ML estimates (not simulated directly).

ML-r2SCAN+SOC run on BaCa2AsN (P4/mmm) finished: SOC-induced spin-splitting parameter α (conduction band) = 0.0000 eV Å
ML-r2SCAN+SOC run on Ba2SnSe2S2 (P-1) finished: SOC-induced spin-splitting parameter α (conduction band) = 0.0000 eV Å
ML-r2SCAN+SOC run on CsRbCl6 (Cm) finished: SOC-induced spin-splitting parameter α (conduction band) = 0.0870 eV Å
ML-r2SCAN+SOC run on Zn30H36S4 (P-1) finished: SOC-induced spin-splitting parameter α (conduction band) = 0.0000 eV Å
ML-r2SCAN+SOC run on Na3NbO4 (C2/m) finished: SOC-induced spin-splitting parameter α (conduction band) = 0.0000 eV Å
ML-r2SCAN+SOC run on Sr3NiGeO6 (R-3c) finished: SOC-induced spin-splitting parameter α (conduction band) = 0.0000 eV Å
ML-r2SCAN+SOC run on AgInRu2O6 (C2/c) finished: SOC-induced spin-splitting parameter α (conduction band) = 0.0000 eV Å
ML-r2SCAN+SOC run on RbNaLiBr3 (C2/m) finished: SOC-induced spin-splitting parameter α (conduction band) = 0.0000 eV Å
ML-r2SCAN+SOC run on Rb2AgAlI6 (Pnnm) finished: SOC-induced spin-splitting parameter α (conduction band) = 0.0000 eV Å
ML-r2SCAN+SOC run on KAsSe2S (C2) finished: SOC-induced spin-splitting parameter α (conduction band) = 0.1846 eV Å
ML-r2SCAN+SOC run on K3CdHg2F9 (Pn-3m) finished: SOC-induced spin-splitting parameter α (conduction band) = 0.0000 eV Å
ML-r2SCAN+SOC run on B12H14N2O10U (Pm) finished: SOC-induced spin-splitting parameter α (conduction band) = 0.0932 eV Å
ML-r2SCAN+SOC run on LaIn2CuTe2S6 (P2_1/c) finished: SOC-induced spin-splitting parameter α (conduction band) = 0.0000 eV Å
ML-r2SCAN+SOC run on Rb2PbSn2Se4 (C2/m) finished: SOC-induced spin-splitting parameter α (conduction band) = 0.0000 eV Å
ML-r2SCAN+SOC run on Sn5O6 (P21/c) finished: SOC-induced spin-splitting parameter α (conduction band) = 0.0000 eV Å
ML-r2SCAN+SOC run on alpha-CdCrO4 finished: SOC-induced spin-splitting parameter α (conduction band) = 0.0000 eV Å
ML-r2SCAN+SOC run on Nd2CrO6 (C2/c) finished: SOC-induced spin-splitting parameter α (conduction band) = 0.0000 eV Å
ML-r2SCAN+SOC run on NaRbB2Br8 (P-3) finished: SOC-induced spin-splitting parameter α (conduction band) = 0.0000 eV Å
ML-r2SCAN+SOC run on Cs2LiCuF4 (Fddd) finished: SOC-induced spin-splitting parameter α (conduction band) = 0.0000 eV Å
ML-r2SCAN+SOC run on Ba2Ag3NpO6 (C2/m) finished: SOC-induced spin-splitting parameter α (conduction band) = 0.0000 eV Å
ML-r2SCAN+SOC run on MgSnSbAs (Cc) finished: SOC-induced spin-splitting parameter α (conduction band) = 0.7641 eV Å
ML-r2SCAN+SOC run on CH7Br5N4Th (Pnma) finished: SOC-induced spin-splitting parameter α (conduction band) = 0.0000 eV Å
ML-r2SCAN+SOC run on KHSO4 (P21/m) finished: SOC-induced spin-splitting parameter α (conduction band) = 0.0000 eV Å
ML-r2SCAN+SOC run on Hg2GeSiP4 (I-4) finished: SOC-induced spin-splitting parameter α (conduction band) = 0.1210 eV Å